Learned estimates of DFT results for possibly hypothetical materials (not first-principles results)

Task: estimate the ML-r²SCAN result for Ca2Al4Cu7Si2N4O9 (space group Cm) (absolute temperature 300 K).
Answer: isotopically pure lattice thermal conductivity 7 W/(m K)

Q: What does ML-r²SCAN give for La10Se6S9 (space group P-3) (temperature: 300)?
A: The mean lattice thermal conductivity with one isotope of each element at 300 K by the Boltzmann equation in r2SCAN is 1.4 W/(m K).

Q: What does ML-r²SCAN give for KTh2HN8 (space group P63mc) (absolute temperature 300 K)?
A: The isotopically pure lattice thermal conductivity is 2.2 W/(m K).

Task: estimate the ML-r²SCAN result for Li2Ta2OSF8 (space group P4/n) (absolute temperature 300 K).
Answer: isotopically pure lattice thermal conductivity 2.1 W/(m K)

Q: What does ML-r2SCAN+rVV10 give for Au2PCl (space group Pbam)?
A: The mean lattice thermal conductivity with one isotope of each element at 300 K by the Boltzmann equation in r2SCAN is 2.8 W/(m K).

Task: estimate the ML-r²SCAN result for YZr3O3N3 (space group I213) (absolute temperature 300 K).
Answer: isotopically pure lattice thermal conductivity 7 W/(m K)

Q: What does ML-r²SCAN give for Ca2ZrSe4 (space group Fd-3m) (temperature: 300)?
A: The mean lattice thermal conductivity with one isotope of each element at 300 K by the Boltzmann equation in r2SCAN is 3 W/(m K).

Task: estimate the ML-r²SCAN result for CaInB3O7 (space group P-1) (absolute temperature 300 K).
Answer: isotopically pure lattice thermal conductivity 4 W/(m K)